Compound & Symmetry & Theory & Plasma frequency [eV] \\
\hline
orthorhombic Mg9Zr3V2Pd12 & Pban & ML-r²SCAN & 2.77 \\